Neural-network predictions for real and hypothetical materials (not calculations)

ML-DFT (r2SCAN) predicts that trigonal HfZrNaB2 (hafnium zirconium sodium boride) (P-3m1) has a cohesive energy of 5.61 eV/atom.
ML-DFT (r2SCAN) predicts that La7Pd2Hg2 (Imm2) has a cohesive energy of 3.85 eV/atom.
ML-DFT (r2SCAN) predicts that BiN5 (Pnma) has a cohesive energy of 3.78 eV/atom.
ML-DFT (r2SCAN) predicts that Sr4LiLa2AgF16 (I-4) has a cohesive energy of 5.37 eV/atom.
ML-DFT (r2SCAN) gives Sr2ZnF7 (C2/c) a cohesive energy of 4.31 eV/atom.
ML-DFT (r2SCAN) predicts that cubic Mo24NiSi7 (molybdenum nickel silicide) (Im-3) has a cohesive energy of 5.68 eV/atom.
ML-DFT (r2SCAN) gives tetragonal NaLi7Cu4Pb2Sn2 (P-42m) a cohesive energy of 2.73 eV/atom.
ML-DFT (r2SCAN) gives monoclinic Pt3Sb (platinum antimonide) (P21/c) a cohesive energy of 5.14 eV/atom.
ML-DFT (r2SCAN) gives Zn6InAl (P4/mmm) a cohesive energy of 1.79 eV/atom.
ML-DFT (r2SCAN) gives Ba3(GaO3)2 (Pnnm) a cohesive energy of 5.18 eV/atom.
ML-DFT (r2SCAN) predicts that Zn2Ga2IrRh (C2) has a cohesive energy of 3.95 eV/atom.
ML-r²SCAN+rVV10 gives orthorhombic Cs2LiSrBr5 (cesium lithium strontium bromide) (Cmc21) a cohesive energy of 3.52 eV/atom.
ML-DFT (r2SCAN) predicts that monoclinic Ba8Sb2As (C2/m) has a cohesive energy of 3.06 eV/atom.
ML-r²SCAN+rVV10 gives orthorhombic BiCo2SbS4 (Pnma) a cohesive energy of 3.85 eV/atom.
ML-DFT (r2SCAN) predicts that orthorhombic InAlGeO5 (Pnnm) has a cohesive energy of 5.27 eV/atom.
ML-DFT (r2SCAN) predicts that monoclinic intermetallic Sc4Ni2Sn5 (P2/m) has a cohesive energy of 4.33 eV/atom.
ML-DFT (r2SCAN) gives Y2Zn5InCo2Au4 (P321) a cohesive energy of 3.26 eV/atom.
ML-DFT (r2SCAN) gives Cs4CoIr3S8 (R-3m) a cohesive energy of 4.09 eV/atom.
ML-r²SCAN+rVV10 predicts that trigonal NaMn6Ga7Se17 (sodium manganese gallium selenide) (P3112) has a cohesive energy of 3.69 eV/atom.
ML-DFT (r2SCAN) predicts that tetragonal La2TaIr4Si3 (lanthanum tantalum iridium silicide) (P-4m2) has a cohesive energy of 6.84 eV/atom.
ML-DFT (r2SCAN) predicts that orthorhombic intermetallic CaLaSr4 (Imm2) has a cohesive energy of 2.11 eV/atom.
ML-DFT (r2SCAN) gives monoclinic C4H11NO3S (P21/c) a cohesive energy of 4.06 eV/atom.
ML-DFT (r2SCAN) predicts that trigonal La3PN2 (P-3m1) has a cohesive energy of 5.68 eV/atom.
ML-DFT (r2SCAN) predicts that MnTiF6 (P2/m) has a cohesive energy of 5.08 eV/atom.
ML-DFT (r2SCAN) gives orthorhombic intermetallic BaAu (Cmcm) a cohesive energy of 3.53 eV/atom.
ML-DFT (r2SCAN) gives triclinic PaPAu3O8 (P1) a cohesive energy of 4.98 eV/atom.
ML-DFT (r2SCAN) gives hexagonal Mn3FeRuO (manganese iron ruthenium oxide) (P63/mmc) a cohesive energy of 4.45 eV/atom.
ML-r²SCAN+rVV10 predicts that CuZn2GeTe4 (I-42m) has a cohesive energy of 2.89 eV/atom.
ML-DFT (r2SCAN) predicts that hexagonal intermetallic Cr2Pt3Fe3 (P63) has a cohesive energy of 4.99 eV/atom.
ML-DFT (r2SCAN) predicts that orthorhombic intermetallic Ca3CuZn3 (Imm2) has a cohesive energy of 2.29 eV/atom.
ML-r²SCAN+rVV10 predicts that orthorhombic RbAsN2 (Pbca) has a cohesive energy of 3.55 eV/atom.
ML-DFT (r2SCAN) gives Mg5AgAu4 (P4/mmm) a cohesive energy of 3.03 eV/atom.